Approximate values: calculated results with some random noise added.

The CBO (MoO3 relative to PtO2) for MoO3 on PtO2, according to approximate r2SCAN+rVV10 with HSE06 band edges, is about -2.22 eV.
For the CBO (SnSe2 relative to CdPSe3) of SnSe2 on CdPSe3, approximate r2SCAN+rVV10 with HSE06 band edges yields about -0.47 eV.
With the approximate r2SCAN+rVV10 with HSE06 band edges functional, the CBO (WS2 relative to Mo0.25W0.75Te2) for 1L-WS2/1L-Mo0.25W0.75Te2 works out to -0.38 eV.
Turning to 1L-MoSTe/1L-MoTe2, the approximate r2SCAN+rVV10 with HSE06 band edges CBO (MoSTe relative to MoTe2) amounts to about 0.29 eV.
Approximate r2SCAN+rVV10 with HSE06 band edges | 1L-BiBrTe/1L-WSe2 | CBO (BiBrTe relative to WSe2) | -0.63 eV
Estimated CBO (GeI2 relative to HfNBr) for 1L-GeI2/1L-HfNBr (approximate r2SCAN+rVV10 with HSE06 band edges): about 0.22 eV.
